Surrogate-model predictions

Q: What does estimated r2SCAN+rVV10 give for ThP(100) (Fm-3m) grown on W2B(211) (I4/mcm)?
A: The work of separation is 3.07 J m⁻².

Q: What does estimated r2SCAN+rVV10 give for Cu(110) (Fm-3m) grown on YAg(100) (Pm-3m)?
A: The work of separation is 3.49 J m⁻².

Task: estimate the estimated r2SCAN+rVV10 result for Pm-3m SrMg(100) on Fm-3m PbTe(100) (remark: this method failed a lab check: work of separation).
Answer: work of separation 1.13 J m⁻²

Task: estimate the estimated r2SCAN+rVV10 result for I4/mmm TiAl3(101) on Pm-3n W(110).
Answer: work of separation 5.29 J m⁻²

Task: estimate the estimated r2SCAN+rVV10 result for ZrPtGe(001) (Pnma) grown on ZnSe(110) (F-43m) (remark: this method failed a lab check: work of separation).
Answer: work of separation 1.14 J m⁻²

Q: What does estimated r2SCAN+rVV10 give for Bi4Se3(0001) (R-3m) grown on SrSiO3(10-1) (C2/c) (remark: this method failed a lab check: work of separation)?
A: The work of separation is 0.44 J m⁻².

Task: estimate the estimated r2SCAN+rVV10 result for Fm-3m Cu(110) on Fm-3m Pd(110).
Answer: work of separation 3.6 J m⁻²

Task: estimate the estimated r2SCAN+rVV10 result for TaN(100) (Fm-3m) grown on Ca4As2O(001) (I4/mmm) (remark: this method failed a lab check: work of separation).
Answer: work of separation 1.17 J m⁻²

Task: estimate the estimated r2SCAN+rVV10 result for Ag(001) on CaMoO4(112) (scheelite structure) (remark: this method failed a lab check: a work of adhesion's change between two substrates).
Answer: work of separation 0.59 J m⁻²

Q: What does estimated r2SCAN+rVV10 give for Ca(110) (Fm-3m) grown on C(111) (Fd-3m) (remark: this method failed a lab check: work of separation)?
A: The work of separation is 3.11 J m⁻².

Task: estimate the estimated r2SCAN+rVV10 result for MgB2(10-10) (P6/mmm) grown on GaN(11-20) (P63mc) (remark: this method failed a lab check: work of separation).
Answer: work of separation 2.51 J m⁻²

Task: estimate the estimated r2SCAN+rVV10 result for IrO2(100) (P42/mnm) grown on InI(111) (Cmcm) (remark: this method failed a lab check: work of separation).
Answer: work of separation 1.63 J m⁻²